Predictions of a model fitted to DFT for materials that may not exist (not calculations):

ML-r2SCAN+rVV10 predicts that a-Sn23.2Al4.2Si3.8Ga3.5O65.4 (remark: a learned potential made the glass) has an E of 123 GPa.
ML-r2SCAN+rVV10 gives a-ZnGeTeSe (atomic ratio Zn:Ge:Te:Se = 16:40:27:17) (remark: a learned potential made the glass) an E of 37.0 GPa.
ML-r2SCAN+rVV10 predicts that amorphous Hf86Ti8Al6 oxide (remark: a learned potential made the glass) has an E of 149 GPa.
ML-r2SCAN+rVV10 gives a-Hf17W12.3O70.8 (remark: a learned potential made the glass) an E of 75 GPa.
ML-r2SCAN+rVV10 predicts that amorphous Zn83N9Si8 oxynitride with 35% N (remark: a learned potential made the glass) has an E of 100 GPa.
ML-r2SCAN+rVV10 gives amorphous Si69P21La10 oxide (remark: a learned potential made the glass) an E of 59 GPa.
ML-r2SCAN+rVV10 gives amorphous Y36Si36Sn28 oxide (remark: a learned potential made the glass) an E of 99 GPa.
ML-r2SCAN+rVV10 predicts that a-Si11.6Hf11.2Al11.2Ta1.1O65 (remark: a learned potential made the glass) has an E of 108 GPa.